* Ru2Co12Ta4HfCa [P4mm]: ML-r2SCAN meta-GGA crystal binding energy relative to isolated atoms 5.66 eV/atom
* CuTl2Eu2I5Br6 [Immm]: ML-r²SCAN+rVV10 crystal binding energy relative to isolated atoms 3.00 eV/atom
* Cu16MgY2 [R3m]: ML-r2SCAN meta-GGA crystal binding energy relative to isolated atoms 3.91 eV/atom
* BiAu2Te [R-3m]: ML-r²SCAN+rVV10 crystal binding energy relative to isolated atoms 3.15 eV/atom
* WIn3O7 [Cmcm]: ML-r2SCAN meta-GGA crystal binding energy relative to isolated atoms 5.06 eV/atom
* GaSiSe3 [C2/m]: ML-r²SCAN+rVV10 crystal binding energy relative to isolated atoms 3.72 eV/atom
* Li4ScRh3O8 [R-3m]: ML-r2SCAN meta-GGA crystal binding energy relative to isolated atoms 4.97 eV/atom
* AgRaF4 [P21/c]: ML-r2SCAN meta-GGA crystal binding energy relative to isolated atoms 4.07 eV/atom
* Au2Sn12Cu13MgY9 [P3m1]: ML-r2SCAN meta-GGA crystal binding energy relative to isolated atoms 4.20 eV/atom
* W7Se20 [P3]: ML-r²SCAN+rVV10 crystal binding energy relative to isolated atoms 4.65 eV/atom
* PdY6Se5 [C2/m]: ML-r²SCAN+rVV10 crystal binding energy relative to isolated atoms 5.55 eV/atom
* RbP5 [Pnma]: ML-r2SCAN meta-GGA crystal binding energy relative to isolated atoms 3.26 eV/atom
* BiInMn9S10 [R-3m]: ML-r²SCAN+rVV10 crystal binding energy relative to isolated atoms 4.06 eV/atom
* Na2TmO4 [C2/c]: ML-r2SCAN meta-GGA crystal binding energy relative to isolated atoms 4.61 eV/atom
* Ru3Cu3Ga4Sc [P4/mmm]: ML-r2SCAN meta-GGA crystal binding energy relative to isolated atoms 4.50 eV/atom
* Rh2PdSn2 [P4/mbm]: ML-r2SCAN meta-GGA crystal binding energy relative to isolated atoms 4.71 eV/atom
* Ga4Cu3ScY2 [I-4m2]: ML-r2SCAN meta-GGA crystal binding energy relative to isolated atoms 4.05 eV/atom
* HfSeS [C2/m]: ML-r²SCAN+rVV10 crystal binding energy relative to isolated atoms 5.80 eV/atom
* IrTiP [P63mc]: ML-r2SCAN meta-GGA crystal binding energy relative to isolated atoms 6.13 eV/atom
* B14H14Cu2F2N4 [P-1]: ML-r²SCAN+rVV10 crystal binding energy relative to isolated atoms 4.65 eV/atom
* W3PtRu2 [Pm]: ML-r2SCAN meta-GGA crystal binding energy relative to isolated atoms 7.17 eV/atom
* In2TiZrN3 [P3]: ML-r2SCAN meta-GGA crystal binding energy relative to isolated atoms 5.38 eV/atom
* La5O2NSe4 [C2/m]: ML-r2SCAN meta-GGA crystal binding energy relative to isolated atoms 6.05 eV/atom
* Al4Ni5Se12 [P2/m]: ML-r²SCAN+rVV10 crystal binding energy relative to isolated atoms 4.06 eV/atom